Estimates, from a fitted model

Columns: ML-estimated enthalpy of formation ΔH_f [eV/atom]; ML-estimated thermal conductivity [W/(m K)]
Ga0.3Si0.7: 0.00 15
Ta2BiO6: -2.61 2.3
Ta2Br: -0.47 8.0
W5P3: -0.29 14
CoH6SO7: -1.24 2.0
La4P3: -1.51 4.1
NaP3: -0.25 3.1
CrCd: 0.11 16